Estimates, from a fitted model

# ML-estimated Debye temperature Θ_D [kelvin]; ML-estimated formation enthalpy per atom [eV/atom]
Ho2Al3C3Co4: 447 -0.50
Fe0.9Co0.1Sb2S4: 241 -0.37
Ca2MgPd2 (Immm): 259 -0.63
MgB1.89C0.11: 1036 -0.23
Ir0.174V0.406Rh0.36Se2: 222 -0.58
MgAl3: 435 -0.04
NbAl: 446 -0.39
CaCr2As2: 274 -0.60
MnLiBi: 202 -0.31
Mn6Mo6C: 424 -0.08
InB2Ru2: 426 -0.24
Ga0.68In0.32As0.22Sb0.78: 251 -0.22
Li2Rh3B: 341 -0.34
YbZnNi4: 322 -0.36
LaTiNbTa2S9: 304 -1.48
Sr2Sn2Ni (C2/m): 227 -0.59
Mo5P0.5B2.5: 517 -0.39
CrFe1.83Co0.17Si: 594 -0.24
La3As20Si6: 278 -0.44
NbGdAl0.92In0.08 (Im-3m): 284 -0.35
Ca0.92Ni4Sb2.25Sn9.75: 257 -0.29
KAs2Rh0.1Fe1.9: 230 -0.37
Zr5Ge2.39Ru0.61: 315 -0.83
Zr2Tl: 259 -0.29
FeCo2Zr: 385 -0.30
In7Nb3: 278 -0.11
NbAlCu2: 324 -0.22
Re0.36Mo0.64: 380 0.02
BeGeAs2: 410 -0.21
LaOs4Si12: 495 -0.43
Cs2PtAs2: 132 -0.61
GdGa4Ir: 291 -0.65